Output of a DFT surrogate for materials that may not exist:

Formula; Space group; Theory; Remark; Result
amorphous Ga19Sn5Te76; -; ML-r2SCAN with HSE06's shift; "a learned potential made the glass; this method failed a lab check"; estimated Tauc gap 0.57 eV
cubic Cd3MgSe4; P-43m; ML-HSE06 with spin-orbit coupling where it matters, averaged at 300 K, over all directions; -; mean hole mass in HSE06 0.87 mₑ